Learned estimates of DFT results for real and hypothetical materials (not calculations).

We ran ML-r2SCAN+rVV10 with HSE06 band edges on Ir(001) on YTaO4(−111) and found that its E_c − E_F at the interface is 2.42 eV.
When the (010) facet of RaIn4Se7 (Pc) is calculated with ML-r2SCAN+D4, the IP is 5.67 eV.
When Al0.25Ga0.75As/In0.125Al0.3125Ga0.5625As0.5625P0.4375 on GaP(001) is calculated with ML-HSE06+SOC (remark: this method failed a lab check), the conduction band step from Al0.25Ga0.75As to In0.125Al0.3125Ga0.5625As0.5625P0.4375 is -0.13 eV.
We ran ML-r2SCAN+rVV10 on the (010) facet of HgCd2SeTe2 (P-1) (from the bulk band edges) and found that its IP is 5.51 eV.